Zn(0001) on MgAl2O4(001) (spinel structure) by ML-r2SCAN+rVV10 (remark: this method failed a lab check) → work of separation 0.49 J m⁻²
lanthanum(111)/rutile-type magnesium fluoride (100) interface by ML-r2SCAN+rVV10 (remark: this method failed a lab check) → work of separation 0.67 J m⁻²
zinc(0001)/Sr-terminated cubic perovskite-type SrVO3(001) interface by ML-r2SCAN+rVV10 (remark: this method failed a lab check) → work of separation 0.83 J m⁻²
Bi(0001) on Al-ended Ta2AlC(0001) (211 MAX structure) by ML-r2SCAN+rVV10 (remark: this method failed a lab check) → work of separation 1.00 J m⁻²
CuPd(110)/ThH2-type diplatinum silicide (101) interface by ML-r2SCAN+rVV10 (remark: this method failed a lab check) → work of separation 2.97 J m⁻²
Al3Sc(111) on Si2N2O(110) (sinoite structure) by ML-r2SCAN+rVV10 (remark: this method failed a lab check) → work of separation 1.80 J m⁻²
cobalt(0001)/Ta-terminated ε-Fe2N-type ditantalum nitride (0001) interface by ML-r2SCAN+rVV10 (remark: this method failed a lab check) → work of separation 5.52 J m⁻²
gallium(010)/Pt-terminated delafossite-type PtCoO2(0001) interface by ML-r2SCAN+rVV10 (remark: this method failed a lab check) → work of separation 4.77 J m⁻²
zirconium(0001)/spinel-type magnesium aluminate (001) interface by ML-r2SCAN+rVV10 (remark: this method failed a lab check) → work of separation 1.28 J m⁻²
Os(0001) on TaN(10−11) (ε-TaN structure) by ML-r2SCAN+rVV10 (remark: this method failed a lab check) → work of separation 3.96 J m⁻²
iron(110)/orthorhombic perovskite-type lanthanum indate (100) interface by ML-r2SCAN+rVV10 (remark: this method failed a lab check) → work of separation 2.26 J m⁻²
gallium(010)/Ti-terminated aluminium diboride-type titanium diboride (0001) interface by ML-r2SCAN+rVV10 (remark: this method failed a lab check) → work of separation 3.80 J m⁻²